ML-r²SCAN with HSE06 band edges predicts that Al on Si's site in Ba2Cd3Si4HgO14 (P21) (remark: further charges may be stable) has a (0/1−) defect level above the top of the valence band of 1.19 eV.